| Crystal | Symmetry | Method | Im ε_inter at ħω = 0.5 eV |
|---|---|---|---|
| cubic Rh2ScSn | Fm-3m, No. 225 | ML-r2SCAN | 22.8 |
| cubic CuTc | Pm-3m, No. 221 | ML-r2SCAN | 70 |
| monoclinic ClNbTe | C2/m, No. 12 | ML-r2SCAN | 12.0 |
| monoclinic PtYZn11 | C2/m, No. 12 | ML-r2SCAN | 117 |
| cubic GaU | I213, No. 199 | ML-r2SCAN | 71 |
| Sr2AlIr2 | Immm | ML-r2SCAN | 27.0 |
| Dy10Ni9Se6S14 | I41/amd | ML-r2SCAN | 15.0 |
| Ca3Al | Pm-3m | ML-r2SCAN | 36.8 |
| MgHfIn | Amm2 | ML-r2SCAN | 43.4 |
| monoclinic LaP4Pd4Zr2 | Pm, No. 6 | ML-r2SCAN | 24.9 |
| orthorhombic SeY2Zn | Cmcm, No. 63 | ML-r2SCAN | 51 |
| tetragonal La6Pd25Sc3Zn14 | I4/mmm, No. 139 | ML-r2SCAN | 92 |
| orthorhombic GaMgPdZn2 | Imm2, No. 44 | ML-r2SCAN | 50 |
| MgIn | Pmma | ML-r2SCAN | 72 |
| V5RhSi2 | P-4m2 | ML-r2SCAN | 75 |
| hexagonal Au2BiGaGe3Zr5 | P63/mcm, No. 193 | ML-r2SCAN | 56 |
| monoclinic Au4In2Mo3SbTa9Zn | Cm, No. 8 | ML-r2SCAN | 56 |
| trigonal S4Se3SiY8 | P-3m1, No. 164 | ML-r2SCAN | 59 |
| tetragonal In2LaSn | P4/mmm, No. 123 | ML-r2SCAN | 65 |
| monoclinic Ag5Ga2P4 | C2/m, No. 12 | ML-r2SCAN | 11.7 |
| monoclinic Bi2Pd8Sn | C2/m, No. 12 | ML-r2SCAN | 80 |
| La3TaZn2 | P4/mmm | ML-r2SCAN | 71 |
| monoclinic Au7Ge2Pd8Sr4Tl | Pm, No. 6 | ML-r2SCAN | 67 |
| orthorhombic CaNZr3 | Imma, No. 74 | ML-r2SCAN | 47 |
| Mn3Pt2Fe4 | C2/m | ML-r2SCAN | 67 |
| ScNiAs | P-62m | ML-r2SCAN | 24.5 |
| hexagonal As19Ca16Cs7Ni13 | P-6m2, No. 187 | ML-r2SCAN | 13.8 |
| monoclinic Bi6IrNiRh9Se4 | P2/m, No. 10 | ML-r2SCAN+rVV10 | 56 |
| orthorhombic AsBa2Se11Sn2Tb8 | Cmmm, No. 65 | ML-r2SCAN+rVV10 | 7.0 |
| AcCuAs2 | I4/mmm | ML-r2SCAN+rVV10 | 18.0 |
| cubic AsLa2Sc | Fm-3m, No. 225 | ML-r2SCAN | 65 |
| HfPdPtAu | I-4m2 | ML-r2SCAN | 1.40 |